Output of a DFT surrogate for known or invented materials (not simulated directly):

With ML-HSE06 with spin-orbit coupling where it matters, over all directions, we obtain for B2BiO6Sc in #148 a mean electron mass of 1.16 electron masses.